Estimates for ideal, clean interfaces

film of TbAs(100) (Fm$\bar{3}$m) on Ni$_{3}$Si(110) (Pm$\bar{3}$m)
functional: estimated r2SCAN+rVV10
interfacial work of separation: 2.7 J/m^2

Pm-3m TiRu(100) on P42/mnm MgH2(100)
functional: estimated r2SCAN+rVV10
remark: this method failed a lab check: work of separation
interfacial work of separation: 2.79 J/m^2

film of Sr$_{2}$Ru$_{3}$O$_{10}$(100) (C2/m) on Cu$_{3}$Sn(100) (Pmmn)
functional: estimated r2SCAN+rVV10
interfacial work of separation: 1.33 J/m^2

film of Nb(100) (Im$\bar{3}$m) on Pt$_{3}$Si(110) (C2/m)
functional: estimated r2SCAN+rVV10
interfacial work of separation: 4.62 J/m^2

film of V$_{3}$Si(100) (Pm$\bar{3}$n) on NiSb(0001) (P6$_{3}$/mmc)
functional: estimated r2SCAN+rVV10
interfacial work of separation: 4.23 J/m^2

film of Al$_{2}$O$_{3}$(0001) (R$\bar{3}$c) on RbYS$_{2}$(0001) (R$\bar{3}$m)
functional: estimated r2SCAN+rVV10
interfacial work of separation: 0.44 J/m^2

film of CsPbF$_{3}$(100) (Pm$\bar{3}$m) on Ba$_{3}$P$_{2}$O$_{8}$(0001) (R$\bar{3}$m)
functional: estimated r2SCAN+rVV10
interfacial work of separation: 0.58 J/m^2

film of MoO$_{2}$(10$\bar{1}$) (P2$_{1}$/c) on Cs(110) (Im$\bar{3}$m)
functional: estimated r2SCAN+rVV10
interfacial work of separation: 1.43 J/m^2

film of VNi$_{3}$(001) (I4/mmm) on Mn$_{3}$Ga(001) (I4/mmm)
functional: estimated r2SCAN+rVV10
interfacial work of separation: 4.36 J/m^2

P6/mmm VB2(10-12) on Fm-3m HoS(100)
functional: estimated r2SCAN+rVV10
interfacial work of separation: 2.22 J/m^2

film of Rb$_{2}$PtC$_{2}$(10$\bar{1}$0) (P$\bar{3}$m1) on RuAl$_{2}$(101) (Fddd)
functional: estimated r2SCAN+rVV10
interfacial work of separation: 0.47 J/m^2

film of Zr$_{5}$Si$_{3}$(10$\bar{1}$0) (P6$_{3}$/mcm) on Tm$_{2}$O$_{2}$S(0001) (P$\bar{3}$m1)
functional: estimated r2SCAN+rVV10
remark: this method failed a lab check: work of separation
interfacial work of separation: 2.41 J/m^2

P42/mnm V8N(100) on Pm-3m SrTl(100)
functional: estimated r2SCAN+rVV10
interfacial work of separation: 2.65 J/m^2

film of SrMg(100) (Pm$\bar{3}$m) on MgSiAs$_{2}$(101) (I$\bar{4}$2d)
functional: estimated r2SCAN+rVV10
remark: this method failed a lab check: work of separation
interfacial work of separation: 1.68 J/m^2

film of ZrIr$_{3}$(111) (Pm$\bar{3}$m) on BaNbO$_{3}$(100) (Pm$\bar{3}$m)
functional: estimated r2SCAN+rVV10
interfacial work of separation: 2.72 J/m^2

Pm-3m TiRu(111) on Im-3m Mo(110)
functional: estimated r2SCAN+rVV10
interfacial work of separation: 4.8 J/m^2

film of TaSb$_{2}$(001) (C2/m) on FePt(001) (P4/mmm)
functional: estimated r2SCAN+rVV10
interfacial work of separation: 4.42 J/m^2

film of SnTe(110) (Fm$\bar{3}$m) on CuAlS$_{2}$(110) (I$\bar{4}$2d)
functional: estimated r2SCAN+rVV10
interfacial work of separation: 0.4 J/m^2

film of Rh(111) (Fm$\bar{3}$m) on Co$_{2}$FeAl(111) (Fm$\bar{3}$m)
functional: estimated r2SCAN+rVV10
interfacial work of separation: 4.78 J/m^2

Pm-3m BaNbO3(100) on Pnma SrSnO3(010)
functional: estimated r2SCAN+rVV10
remark: this method failed a lab check: work of separation
interfacial work of separation: 3.04 J/m^2

film of PdCoO$_{2}$(01$\bar{1}$2) (R$\bar{3}$m) on CuInTe$_{2}$(110) (I$\bar{4}$2d)
functional: estimated r2SCAN+rVV10
remark: this method failed a lab check: work of separation
interfacial work of separation: 1 J/m^2

film of BaF$_{2}$(110) (Fm$\bar{3}$m) on La$_{2}$Hf$_{2}$O$_{7}$(110) (Fd$\bar{3}$m)
functional: estimated r2SCAN+rVV10
interfacial work of separation: 0.69 J/m^2

film of Ir(110) (Fm$\bar{3}$m) on V$_{2}$C(110) (Pbcn)
functional: estimated r2SCAN+rVV10
interfacial work of separation: 6.95 J/m^2

film of YGa$_{2}$(0001) (P6/mmm) on GaSb(111)B (F$\bar{4}$3m)
functional: estimated r2SCAN+rVV10
remark: this method failed a lab check: work of separation
interfacial work of separation: 2.54 J/m^2